# Properties predicted by machine learning for materials that may not exist

Task: estimate the ML-r²SCAN+rVV10 result for Si0.86Ta0.14O2.07 glass (remark: a learned potential made the glass).
Answer: Young's modulus (Y) 66 GPa

Task: estimate the ML-r²SCAN+rVV10 result for Ge0.7Zr0.17Bi0.07W0.06O2.02 glass (remark: a learned potential made the glass).
Answer: Young's modulus (Y) 51.5 GPa

Q: What does ML-r²SCAN+rVV10 give for Ge0.72Sn0.28O2 glass (remark: a learned potential made the glass)?
A: The Young's modulus (Y) is 61 GPa.

Q: What does ML-r²SCAN+rVV10 give for B-Si-C glass (29 at.% Si and 12 at.% C, balance B, 2.395 g/cc) (remark: a learned potential made the glass)?
A: The Young's modulus (Y) is 208 GPa.

Task: estimate the ML-r2SCAN result for amorphous Fe76Hf16Si8 (remark: a learned potential made the glass; the modulus is about 15% above a fully relaxed glass's).
Answer: Young's modulus (Y) 137 GPa

Task: estimate the ML-r²SCAN+rVV10 result for amorphous Ta86Si14 oxide (remark: a learned potential made the glass).
Answer: Young's modulus (Y) 87 GPa

Task: estimate the ML-r²SCAN+rVV10 result for Te0.4As0.35Sb0.25 glass (remark: a learned potential made the glass).
Answer: Young's modulus (Y) 22.9 GPa

Q: What does ML-r²SCAN+rVV10 give for Sn0.74H0.26 glass (2.090 g/cc) (remark: a learned potential made the glass)?
A: The Young's modulus (Y) is 53 GPa.